Machine-learning estimates, not calculations

estimated r2SCAN+rVV10 gives Al2Ge2O7 (11-1) on a LiBr (110) substrate a work of separation of 0.6 J/m².
estimated r2SCAN+rVV10 gives Pm-3m ScPt(110) on P-62m Pt2Ge(10-11) a work of separation of 3.2 J/m².
estimated r2SCAN+rVV10 gives the Pt (001)–Na2O (110) interface (remark: this method failed a lab check: a work of adhesion's change between two substrates) a work of separation of 1.8 J/m².
estimated r2SCAN+rVV10 predicts that CoB (110) on a Ba2ZrO4 (001) substrate (remark: this method failed a lab check: work of separation) has a work of separation of 1.11 J/m².
estimated r2SCAN+rVV10 predicts that Cr3Si (110) on a Nb6C5 (110) substrate has a work of separation of 5.75 J/m².
estimated r2SCAN+rVV10 gives MnGa (001) on a Mo5Si3 (110) substrate a work of separation of 4.06 J/m².
estimated r2SCAN+rVV10 gives Pm-3m YAg(100) on Pm-3m SrMg(110) a work of separation of 1.72 J/m².
estimated r2SCAN+rVV10 predicts that YSi (010) on a SnS (100) substrate (remark: this method failed a lab check: work of separation) has a work of separation of 1.31 J/m².
estimated r2SCAN+rVV10 gives TiB (001) on a LaSn3 (100) substrate a work of separation of 2.75 J/m².
estimated r2SCAN+rVV10 predicts that Tl (0001) on a CaCrO4 (100) substrate (remark: this method failed a lab check: work of separation) has a work of separation of 0.49 J/m².
estimated r2SCAN+rVV10 gives the Cu (001)–CaMoO4 (001) interface (remark: this method failed a lab check: a work of adhesion's change between two substrates) a work of separation of 0.7 J/m².
estimated r2SCAN+rVV10 gives Pm-3m Cu3Au(100) on Fm-3m Ag(110) a work of separation of 2.56 J/m².
estimated r2SCAN+rVV10 predicts that Pd (111) on an Ag2F (10-10) substrate has a work of separation of 1.84 J/m².
estimated r2SCAN+rVV10 gives TiAl (110) on a MoSe2 (0001) substrate (remark: this method failed a lab check: work of separation) a work of separation of 0.87 J/m².
estimated r2SCAN+rVV10 gives SrPd2 (100) on a Ca3Ti2O7 (100) substrate (remark: this method failed a lab check: work of separation) a work of separation of 1.35 J/m².
estimated r2SCAN+rVV10 predicts that ScTe (10-13) on a Fe (100) substrate has a work of separation of 2.94 J/m².
estimated r2SCAN+rVV10 predicts that I4/mcm CuAl2(211) on I4/mcm Ta2Ni(101) has a work of separation of 4.38 J/m².
estimated r2SCAN+rVV10 predicts that ZrRu (100) on a WSi2 (101) substrate has a work of separation of 5 J/m².
estimated r2SCAN+rVV10 gives SrHg (100) on a NaInSe2 (10-14) substrate (remark: this method failed a lab check: work of separation) a work of separation of 1.78 J/m².
estimated r2SCAN+rVV10 gives Au (111) on a Pd3B (001) substrate a work of separation of 2.5 J/m².
estimated r2SCAN+rVV10 gives Al (100) on a K2SO4 (001) substrate (remark: this method failed a lab check: work of separation) a work of separation of 0.24 J/m².
estimated r2SCAN+rVV10 gives Bi2MoO6 (100) on a Sr2TiO4 (001) substrate a work of separation of 0.89 J/m².
estimated r2SCAN+rVV10 gives LaNi2 (100) on a TaON (100) substrate (remark: this method failed a lab check: work of separation) a work of separation of 2.01 J/m².
estimated r2SCAN+rVV10 predicts that I-42d CuGaSe2(101) on P63/mmc WSe2(0001) has a work of separation of 0.22 J/m².
estimated r2SCAN+rVV10 predicts that Pt2Si (101) on an InSe (0001) (P-6m2) substrate (remark: this method failed a lab check: work of separation) has a work of separation of 0.96 J/m².
estimated r2SCAN+rVV10 gives TiSi2 (021) (Cmcm) on a trigonal Pr2O3 (0001) substrate (remark: this method failed a lab check: work of separation) a work of separation of 1.22 J/m².
estimated r2SCAN+rVV10 gives AlTi4N3 (0001) on a RbAlF4 (100) substrate (remark: this method failed a lab check: work of separation) a work of separation of 0.65 J/m².
estimated r2SCAN+rVV10 gives the TiAl (101)–Ta2O5 (100) interface (remark: this method failed a lab check: a work of adhesion's change between two substrates) a work of separation of 1.73 J/m².
estimated r2SCAN+rVV10 predicts that Hf2Ge (101) on a TaSi2 (0001) substrate has a work of separation of 3.51 J/m².
estimated r2SCAN+rVV10 gives CuAl2 (101) on a Co2B (101) substrate a work of separation of 3.81 J/m².
estimated r2SCAN+rVV10 predicts that the V (110)–N-ended tungsten carbide-type TaN (10−12) interface (remark: this method has passed no lab check, and failed one on pairs that react) has a work of separation of 4.43 J/m².
estimated r2SCAN+rVV10 gives YCu5 (0001) on a SrCaSn (001) substrate (remark: this method failed a lab check: work of separation) a work of separation of 1.91 J/m².